* melt-quenched amorphous Ti₀.₇₅Sc₀.₁₆Si₀.₀₉O₁.₉₂: an ML model of a learned potential density (d) 4.08 g/cc